ML estimates.

At the ML-r2SCAN+rVV10 with HSE06 band edges level, Zn_Se in GeSeS (space group #14) (growth conditions most conducive to defect formation) (remark: further charges may be stable) shows a ΔH_f (E_F = E_VBM + E_g/2) of 1.96 eV.
At the ML-r2SCAN+rVV10 with HSE06 band edges level, Ho_Au in AuK2P (space group #63) (remark: further charges may be stable; 4f levels left out) shows a (0/+) CTL above the VBM of 0.82 eV.
At the ML-HSE06 hybrid DFT level, non-crystalline (Y2O3)0.307(SrO)0.458(SiO2)0.235 (remark: a learned potential made the glass) shows a predicted bandgap with tail states of 4.80 eV.
According to ML-r2SCAN and r2SCAN+rVV10, Ca4ZnTe5 (space group R3m) has a static relative permittivity of 7.6.
At the ML-r2SCAN meta-GGA level, Mo2AgYbO8 (space group #13) shows a predicted electronic band gap of 0.39 eV.
According to ML-r2SCAN meta-GGA, PdK3F6 (space group #14) has a predicted electronic band gap of 1.02 eV.
At the ML-r2SCAN, quasi-harmonic to first order level, Ni2AgSb (space group #225) shows an average linear CTE at room temperature (r2SCAN) of 20.9 10⁻⁶/K.
At the ML-r2SCAN meta-GGA level, the (101) Cu2SiAg4P2Pd15 surface (space group #107) shows a surface energy per unit area of 1.39 J m⁻².
At the ML-r2SCAN meta-GGA level, RuPd16Ni8Ga4Se10 (space group #51) shows a bulk resistivity at room temperature of 69 μΩ cm.
At the ML-r2SCAN+rVV10 level, an isolated Sn impurity in bismuth (space group #166) shows a heat of solution with respect to the pure elemental solute of 0.24 eV.
At the ML-r2SCAN meta-GGA level, Zr2Ga4C5 (space group R-3m) (remark: without LO-TO splitting) shows a top zone-centre optical mode of 751 cm^-1.
At the ML-rev-vdW-DF2 level, GaZrF7 (space group Pnma) shows a predicted electronic band gap of 5.62 eV.
At the ML-r2SCAN+rVV10 level, a bilayer of MoCdTeO6 (remark: this method failed a lab check) shows a work of adhesion of 0.552 J m⁻².
According to ML-r2SCAN+rVV10, a bilayer of V3Cl8 (remark: this method failed a lab check) has a work of adhesion of 0.217 J m⁻².
According to ML-r2SCAN with hybrid band edges, amorphous Ga2Ge2O7 on Ge (remark: a learned potential made the glass; this method failed a lab check) has a barrier height for electrons going from Ge to Ga2Ge2O7 of 0.74 eV.
At the ML-r2SCAN meta-GGA level, the (100) TcW6Ba24SbO48 surface (space group #225) (from the bulk band edges) shows an ionization potential (IP) of 3.73 eV.
According to ML-HSE06 + SOC, the junction between GaAs1−xPx (x = 0.875) and Al0.5Ga0.5As0.8125Sb0.1875 grown on GaAs(001) (remark: this method failed a lab check) has a barrier height for holes going from GaAs0.125P0.875 to Al0.5Ga0.5As0.8125Sb0.1875 of -0.30 eV.
According to ML-r2SCAN+rVV10, OsNa2F7 (space group #227) has an effective mass of electrons of 15.6 m_0.
At the ML-r2SCAN+U level, MnC2O5 (space group #63) (remark: without LO-TO splitting) shows a top zone-centre optical mode of 1666 cm^-1.
According to ML-HSE06 hybrid DFT, TaSnPrSrS4N2 (space group #4) (remark: 4f levels left out) has a predicted electronic band gap of 2.10 eV.
At the ML-r2SCAN+rVV10 level, the R-3m sodium yttrium sulfide (0001)/Fd-3m silicon(100) interface, lattice match 2 (remark: this method failed a lab check) shows an interfacial work of separation of 0.47 J m⁻².
At the ML-r2SCAN+rVV10 level, Mg2Na3SbS6 (space group #10) shows an effective mass of electrons of 0.64 m_0.
At the ML-r2SCAN meta-GGA level, Ca2CdZnS4 (space group Pmn21) (temperature: 300) shows a lattice contribution to the thermal conductivity at room temperature (directional average, single isotope per element, r2SCAN + BTE) of 3.5 W/(m K).
At the ML-r2SCAN+rVV10 level, Ba4IrAg (space group C2/c) shows a ΔE_f of -0.16 eV/atom.
According to ML-r2SCAN with HSE06 band edges, Al_Cs in TiAlCsO4 (space group #33) (remark: further charges may be stable) has a (0/+) CTL above the VBM of 4.45 eV.
According to ML-r2SCAN meta-GGA, NbLa3O7 (space group #1) has a static relative permittivity of 30.2.
At the ML-r2SCAN meta-GGA level, AuRu4Ir4Ga7 (space group #12) shows a ΔE_f of -0.35 eV/atom.
At the ML-HSE06 + SOC level, the junction between InxGa1−xP (x = 0.8125) and Al0.875Ga0.125As0.125Sb0.875 grown on InP(001) (remark: this method failed a lab check) shows a barrier height for electrons going from In0.8125Ga0.1875P to Al0.875Ga0.125As0.125Sb0.875 of 0.56 eV.
According to an ML model of the study of adsorption in HSE06+D4 (starting from r2SCAN's structures), the (113) In3AgAs2Se2 surface (space group #115) has an energy of adsorption of hydrogen from D4-corrected HSE06 of 0.32 eV.
At the ML-r2SCAN meta-GGA level, GaSeO4F (space group #2) shows a bulk modulus B of 61 GPa.
According to ML-r2SCAN meta-GGA, SnPt4 (space group #83) has a plasma energy of 3.66 eV.
According to ML-r2SCAN with HSE06 band edges, Sb_Bi in BiNiSc (space group #216) (growth conditions most conducive to defect formation) (remark: further charges may be stable) has a ΔH_f (E_F = E_VBM + E_g/2) of -0.10 eV.